Wherever a method is named below, the value is a machine-learned estimate of what it would give, not a calculation or measurement. Some random noise has been added.

The surrogate r2SCAN result for the interfacial segregation energy (energy at the preferred interface site, taking the semiconductor interior as zero) of an interstitial Mo atom placed at the Mg-on-Si(110) interface (remark: an idealized interface) is about -1.6 eV.
The value we adopt for the surrogate HSE06 defect-pair binding energy (all species neutral, positive for attraction) of a pair of adjacent defects in silicon comprising an interstitial F atom and a substitutional S atom is 1.8 eV.
As for Sc2O3 (Ia-3) containing Ru on the Sc sublattice and substitutional Sb on the Sc site as nearest neighbours (remark: all defects neutral), the pairwise binding energy with surrogate HSE06 comes out at 0.3 eV.
Note that the surrogate r2SCAN interface segregation energy (lowest-energy interface site minus semiconductor bulk site) for YGa2 on Si(111) with a single Sb atom replacing Si at the interface (remark: an idealized interface) is about -0.53 eV.
